Machine-learning estimates, not calculations

We ran ML-estimated r²SCAN+rVV10 on MgAg(110) with an Y₂C₃(110) overlayer and found that its work of separation is 1.62 J/m². When P63/mmc PdTe(10-11) on I41/amd YSi2(001) is calculated with ML-estimated r²SCAN+rVV10, the work of separation is 1.92 J/m². We ran ML-estimated r²SCAN+rVV10 on TiAl(101) on TaN(10−11) (ε-TaN structure) (remark: this method has passed no lab check, and failed one on pairs that react) and found that its work of separation is 3.47 J/m². We ran ML-estimated r²SCAN+rVV10 on I4/mcm Ta5Si3(101) on Cmcm ZrSi(001) and found that its work of separation is 4.43 J/m².